Surrogate-model predictions

At the ML-predicted r2SCAN+rVV10 level, Cmcm LaRh(010) on Cmc21 Rb2Se3(110) (remark: this method failed a lab check: work of separation) shows a work of separation (WoS) of 1.7 J m-2.
At the ML-predicted r2SCAN+rVV10 level, Fe (110) on top of V-ended VB₂ (0001) (remark: this method has passed no lab check, and failed one on pairs that react) shows an interfacial cleavage energy of 5.61 J m-2.
According to ML-predicted r2SCAN+rVV10, P6/mmm YGa2(10-11) on I41/amd TiO2(112) (remark: this method failed a lab check: work of separation) has a work of separation (WoS) of 1.14 J m-2.
According to ML-predicted r2SCAN+rVV10, P6₃/mmc Ta₂GaC (0001) on F-43m ErAuSn (110) (remark: this method failed a lab check: work of separation) has a work of separation (WoS) of 3.34 J m-2.
According to ML-predicted r2SCAN+rVV10, C2/c Nb₂O₅ (100) on R-3m RbLuS₂ (10-14) has a work of separation (WoS) of 0.73 J m-2.
According to ML-predicted r2SCAN+rVV10, Pm-3m Na₃OCl (100) on I4/mmm Ba₂HfS₄ (001) has a work of separation (WoS) of 0.65 J m-2.
At the ML-predicted r2SCAN+rVV10 level, Pmmn Cu3Al(021) on R-3m KTbS2(0001) (remark: this method failed a lab check: work of separation) shows a work of separation (WoS) of 0.4 J m-2.
At the ML-predicted r2SCAN+rVV10 level, Ibam V₆Si₅ (010) on Pnma BaSi₂O₅ (100) (remark: this method failed a lab check: work of separation) shows a work of separation (WoS) of 1.01 J m-2.
At the ML-predicted r2SCAN+rVV10 level, F-43m BeS (111)B on C2/c ZrMo₂O₈ (20-1) shows a work of separation (WoS) of 1.16 J m-2.
According to ML-predicted r2SCAN+rVV10, P-3m1 Ag₂F (10-10) on Pm-3m Pd₃Sn (100) has a work of separation (WoS) of 2.12 J m-2.
At the ML-predicted r2SCAN+rVV10 level, P-62m TaN (11-20) on F-43m AlSb (110) (remark: this method failed a lab check: work of separation) shows a work of separation (WoS) of 1.09 J m-2.
According to ML-predicted r2SCAN+rVV10, Immm Nb₃B₄ (101) on Im-3m Fe (110) has a work of separation (WoS) of 4.44 J m-2.
At the ML-predicted r2SCAN+rVV10 level, P6/mmm YGa2(0001) on P212121 BaGeO3(001) (remark: this method failed a lab check: work of separation) shows a work of separation (WoS) of 1.06 J m-2.
According to ML-predicted r2SCAN+rVV10, Pm-3m PrHg (110) on Im-3m Nb (110) has a work of separation (WoS) of 2.57 J m-2.
At the ML-predicted r2SCAN+rVV10 level, Fm-3m SrS (100) on R-3m NaLuS₂ (10-14) shows a work of separation (WoS) of 0.44 J m-2.
At the ML-predicted r2SCAN+rVV10 level, P6₃/mmc ScTe (10-11) on P6₃/mmc Ru (10-11) shows a work of separation (WoS) of 3.64 J m-2.
According to ML-predicted r2SCAN+rVV10, P63/mmc Tc(10-10) on Cmcm Pd3Te2(010) has a work of separation (WoS) of 3.14 J m-2.
According to ML-predicted r2SCAN+rVV10, F-43m VFeSb(110) on P-43n Ag3PO4(110) has a work of separation (WoS) of 2.01 J m-2.
According to ML-predicted r2SCAN+rVV10, P-3m1 SiTe₂ (0001) on R-3m Sb₂Te₃ (0001) (remark: this method failed a lab check: work of separation) has a work of separation (WoS) of 0.25 J m-2.
According to ML-predicted r2SCAN+rVV10, Fd-3m Si (110) on Pnma NdRhO₃ (100) has a work of separation (WoS) of 3.24 J m-2.
At the ML-predicted r2SCAN+rVV10 level, P-62m TaN (10-10) on Pca2₁ HfO₂ (100) (remark: this method failed a lab check: work of separation) shows a work of separation (WoS) of 2.99 J m-2.
At the ML-predicted r2SCAN+rVV10 level, Pmc2₁ AlGaN₂ (010) [wurtzite (10-10)] on P3₁21 BeF₂ (10-10) shows a work of separation (WoS) of 1.63 J m-2.
According to ML-predicted r2SCAN+rVV10, I4/mcm Mo₂B (101) on Fm-3m Cu (100) has a work of separation (WoS) of 3.57 J m-2.
According to ML-predicted r2SCAN+rVV10, I-4 Zr3Te(110) on Im-3m Nb(110) has a work of separation (WoS) of 3.81 J m-2.